Surrogate-model predictions

Q: What does ML-predicted r2SCAN give for migration of interstitial Re in MgO [Fm-3m] (rock-salt, charge 0)?
A: The hopping barrier for long-range diffusion is 1.06 eV.

Task: estimate the estimated r2SCAN result for the 0 state of interstitial Cu atoms in La2O3 (hexagonal).
Answer: migration barrier 0.51 eV

Q: What does ML-estimated r2SCAN give for vacancy-mediated W diffusion in GaSb [F-43m] (zinc-blende, on Ga's site, paired with a vacancy of Ga, charge +1)?
A: The migration enthalpy is 1.89 eV.

Task: estimate the ML-predicted HSE06 result for vacancy-mediated Zn_Si (V_Si partner) carrying total charge -4 in 4H-SiC.
Answer: migration barrier 3.65 eV

Task: estimate the ML-r2SCAN result for Ge_W with a neighbouring V_W in W (bcc).
Answer: energy barrier for diffusion (excluding formation) 2.2 eV

Task: estimate the surrogate HSE result for vanadium interstitial migration in tetragonal tin(II) oxide (4+ charge state).
Answer: migration barrier 0.99 eV

Q: What does estimated r2SCAN give for Hf migration by the vacancy mechanism in Y2O3 [Ia-3] (bixbyite, on Y's site, paired with a vacancy of Y, charge -2)?
A: The kinetic barrier to long-range diffusion is 3.17 eV.

Q: What does surrogate r2SCAN give for B migration by the vacancy mechanism in NiSi [Pnma] (orthorhombic, on Ni's site, paired with a vacancy of Ni)?
A: The long-range migration barrier is 1.92 eV.

Q: What does estimated HSE06 give for interstitial Ru atoms with charge +2 in Ge (diamond-cubic)?
A: The diffusion barrier is 0.95 eV.

Task: estimate the ML-predicted r2SCAN result for P_int^0 in WSe2 (bulk 2H).
Answer: migration enthalpy 0.92 eV

Q: What does estimated HSE06 give for vacancy-mediated Zr diffusion in BAs [F-43m] (zinc-blende, on B's site, paired with a vacancy of B, charge -1)?
A: The diffusion barrier is 3.79 eV.

Task: estimate the surrogate r2SCAN result for Sn in interstitial configuration, q = 0 in GaP (zinc-blende).
Answer: hopping barrier for long-range diffusion 0.83 eV

Task: estimate the estimated HSE06 result for W on Zn moving with a neighbouring V_Zn with charge +2 in ZnS (zinc-blende).
Answer: migration barrier 2.05 eV

Task: estimate the ML-predicted r²SCAN result for diffusion of Ta-site vanadium via Ta vacancies in rock-salt tantalum carbide [No. 225].
Answer: migration barrier 4.61 eV

Q: What does surrogate r2SCAN give for interstitial fluorine diffusion in Cu2O [Pn-3m] (cuprite, charge +1)?
A: The kinetic barrier to long-range diffusion is 0.97 eV.

Task: estimate the ML-predicted r2SCAN result for substitutional Y on the Rh sublattice diffusing with a Rh vacancy in Rh (fcc).
Answer: energy barrier for diffusion (excluding formation) 2.09 eV